{"compound": "(10-11) Cu2 Fe3 Ir5 V10 surface", "space_group": "P-31m", "method": "ML-r²SCAN", "surface energy σ [J/m2]": 2.65}
{"compound": "(11-22) Ba3 La1 Ni1 Sc2 surface", "space_group": "P-3", "method": "ML-r²SCAN", "surface energy σ [J/m2]": 0.43}